Estimates, from a fitted model

compound | ML-estimated band gap [eV]
Sn0.25Si0.75 = 0.86
CdGeNa2S4 (#121) = 3.02
Bi3GaO6 (#12) = 2.82
CaIn1.8Al0.2S4 = 2.70
K0.98Rb0.02TiAsO5 = 3.22
Ba2Nb2O7 (#74) = 3.77
B2Co2O3Se2 = 2.34
CuIn0.98Al0.02Se2 = 1.03